Estimated by a model fitted to DFT

Compound; System; Functional; Remark; Energy of the +1/-1 transition below the conduction band bottom [eV]
monoclinic HfO2; Lu_Hf-Be_i complex; ML-predicted HSE06; shallow levels aren't counted; 1.1